Surrogate-model predictions

Calculations on P312 SrGeTeO6 (11-20) grown on Pnma yttrium orthoaluminate (110) with surrogate r²SCAN+rVV10 yield a work of separation of 2.23 J/m².

Calculations on I4/mmm Hf3Te2(001) on R-3m Sr3V2O8(01-12) with surrogate r²SCAN+rVV10 (remark: this method failed a lab check: work of separation) yield a work of separation of 0.4 J/m².

With surrogate r²SCAN+rVV10, we obtain for P63/mmc Ti2AlC(0001) on Pnma SrRuO3(010) a work of separation of 5.73 J/m².

With surrogate r²SCAN+rVV10, we obtain for Pm-3m TmMg (110) grown on Cmce gallium (111) a work of separation of 2.48 J/m².

Calculations on Pm-3m NdCd (110) grown on Pm-3m LuMg (110) with surrogate r²SCAN+rVV10 yield a work of separation of 2.22 J/m².

Calculations on P21 Te2O5(001) on Pnma Mg2SiO4(010) with surrogate r²SCAN+rVV10 yield a work of separation of 1 J/m².

With surrogate r²SCAN+rVV10, we obtain for P63/mmc magnesium (0001) grown on Fd-3m silicon (111) (remark: this method failed a lab check: work of separation) a work of separation of 2.06 J/m².

With surrogate r²SCAN+rVV10, we obtain for P4/mmm Ba2Nb5O9(001) on F-43m GaSb(110) (remark: this method failed a lab check: work of separation) a work of separation of 0.7 J/m².

With surrogate r²SCAN+rVV10, we obtain for I41/amd yttrium disilicide (001) grown on P63/mcm Zr5Ge3 (10-10) a work of separation of 3.26 J/m².

Calculations on Fm-3m cobalt disilicide (111) grown on Pm-3m lanthanum tristannide (111) with surrogate r²SCAN+rVV10 yield a work of separation of 2.18 J/m².

With surrogate r²SCAN+rVV10, we obtain for P6/mmm LaZn5 (11-21) grown on Cmmm Nb5B6 (010) a work of separation of 3.33 J/m².

Calculations on Pm-3m nickel monoaluminide (111) grown on P63/mmc Ti2AlN (0001) with surrogate r²SCAN+rVV10 yield a work of separation of 4.63 J/m².

Calculations on F-43m GaN(110) on Fm-3m NaCl(110) with surrogate r²SCAN+rVV10 yield a work of separation of 0.73 J/m².

Calculations on Fd-3m LuIr2(110) on Fd-3m NdMg2(110) with surrogate r²SCAN+rVV10 yield a work of separation of 3.65 J/m².

With surrogate r²SCAN+rVV10, we obtain for beryllium (0001) on top of scandium phosphate (100) (remark: this method failed a lab check: a work of adhesion's change between two substrates) a work of separation of 0.5 J/m².

With surrogate r²SCAN+rVV10, we obtain for Fm-3m LaMg3 (100) grown on I4/mcm Cr5B3 (001) a work of separation of 3.01 J/m².

With surrogate r²SCAN+rVV10, we obtain for Fd-3m Bi2Ru2O7(111) on R-3m RbNdSe2(0001) (remark: this method failed a lab check: work of separation) a work of separation of 0.51 J/m².

With surrogate r²SCAN+rVV10, we obtain for P63/mmc Ti2GaN (0001) grown on I4/mmm Ba3In2O6 (001) (remark: this method failed a lab check: work of separation) a work of separation of 2.89 J/m².

With surrogate r²SCAN+rVV10, we obtain for I4/mmm NbGa3 (001) grown on Pnma nickel germanide (001) a work of separation of 2.49 J/m².

Calculations on Pnma GaO2H (100) grown on Pm-3m rubidium calcium fluoride (100) with surrogate r²SCAN+rVV10 yield a work of separation of 0.65 J/m².

Calculations on Fdd2 Y3Ge5 (010) grown on P42/mnm manganese dioxide (100) with surrogate r²SCAN+rVV10 (remark: this method failed a lab check: work of separation) yield a work of separation of 2.21 J/m².

Calculations on Pm-3m Ti3AlN(100) on Pnma LaYO3(001) with surrogate r²SCAN+rVV10 (remark: this method failed a lab check: work of separation) yield a work of separation of 1.82 J/m².

Calculations on R-3c titanium(III) oxide (0001) grown on I4/mmm bismuth oxyselenide (103) with surrogate r²SCAN+rVV10 (remark: this method failed a lab check: work of separation) yield a work of separation of 2.21 J/m².

Calculations on F-43m boron nitride (100) grown on Pnma copper antimony disulfide (001) with surrogate r²SCAN+rVV10 yield a work of separation of 0.87 J/m².

Calculations on I4/mmm lanthanum oxytelluride (101) grown on R-3m RbHoSe2 (11-20) with surrogate r²SCAN+rVV10 yield a work of separation of 0.81 J/m².

With surrogate r²SCAN+rVV10, we obtain for P6/mmm FeSn(10-10) on P42/mnm IrO2(100) a work of separation of 2.98 J/m².

Calculations on Pnma germanium monosulfide (001) grown on Fm-3m strontium fluoride (110) with surrogate r²SCAN+rVV10 yield a work of separation of 0.24 J/m².

With surrogate r²SCAN+rVV10, we obtain for Pm-3m LaPd3 (100) grown on R-3m RbTmS2 (0001) (remark: this method failed a lab check: work of separation) a work of separation of 0.47 J/m².

With surrogate r²SCAN+rVV10, we obtain for I4/m Nb5Te4(100) on P2/c InNbO4(110) (remark: this method failed a lab check: work of separation) a work of separation of 0.88 J/m².

Calculations on P63/mmc titanium (0001) grown on R-3m PdCoO2 (0001) with surrogate r²SCAN+rVV10 yield a work of separation of 7.82 J/m².

Calculations on Fm-3m tin telluride (110) grown on R3c BiAlO3 (11-20) with surrogate r²SCAN+rVV10 yield a work of separation of 0.73 J/m².

With surrogate r²SCAN+rVV10, we obtain for R3m rubidium iodate (11-20) grown on P42/mnm tin dioxide (110) a work of separation of 0.91 J/m².